{"formula": "Cs2 H16 Ir2 Na5 Rh1", "sg": "P-3m1", "case": "for T = 300 K", "xc": "ML-r2SCAN", "thermal diffusivity due to phonons [mm²/s]": 1.01}
{"formula": "Al1 K1 P2 S6", "sg": "Cc", "case": "for T = 300 K", "xc": "ML-r2SCAN", "thermal diffusivity due to phonons [mm²/s]": 0.73}
{"formula": "ordered HfSe1.5S0.5", "sg": "Pmn2_1", "case": "for T = 300 K", "xc": "ML-r²SCAN+rVV10", "thermal diffusivity due to phonons [mm²/s]": 4.5}
{"formula": "Ba3ScRhO6", "sg": "R-3c", "case": "at 300 K", "xc": "ML-r2SCAN", "thermal diffusivity due to phonons [mm²/s]": 2.80}
{"formula": "Li16Nb2WO15", "sg": "R3c", "case": "at 300 K", "xc": "ML-r2SCAN", "thermal diffusivity due to phonons [mm²/s]": 1.24}
{"formula": "CsHo5Te8 (cesium holmium telluride)", "sg": "C2/m", "case": "for T = 300 K", "xc": "ML-r2SCAN", "thermal diffusivity due to phonons [mm²/s]": 0.87}
{"formula": "Na3CoO2 (sodium cobalt oxide)", "sg": "P4_2/mnm", "case": "for T = 300 K", "xc": "ML-r2SCAN", "thermal diffusivity due to phonons [mm²/s]": 0.94}
{"formula": "Sr2Co3CrS8", "sg": "R-3m", "case": "at 300 K", "xc": "ML-r2SCAN", "thermal diffusivity due to phonons [mm²/s]": 3.26}